Estimates for ideal, clean interfaces

compound  functional  remark  separation work [J m-2]
P6₃/mmc Ti₂InN(0001)/C2/c Al₂Ge₂O₇(111̄)  estimated r2SCAN+rVV10  this method failed a lab check: work of separation  2.94
Ccce AuSn₄(010)/Pm3̄m RbCaF₃(100)  estimated r2SCAN+rVV10  this method failed a lab check: work of separation  0.35
Fm3̄m LaSb(100)/I4̄2d AgAlTe₂(110)  estimated r2SCAN+rVV10  this method failed a lab check: work of separation  0.69
P6/mmm LaZn₅(101̄0)/Fm3̄m TiC(100)  estimated r2SCAN+rVV10  -  2.27
Fd3̄m LaNi₂(110)/Fm3̄m LiI(111)  estimated r2SCAN+rVV10  this method failed a lab check: work of separation  0.85
Pm3̄m Ba₃SnO(100)/Im3̄m Fe(100)  estimated r2SCAN+rVV10  -  1.68
Fd3̄m YNi₂(110)/Pm3̄m NbO(110)  estimated r2SCAN+rVV10  -  2.66
I41/amd Sn(100) on Pm-3m YPd3(110)  estimated r2SCAN+rVV10  -  2.79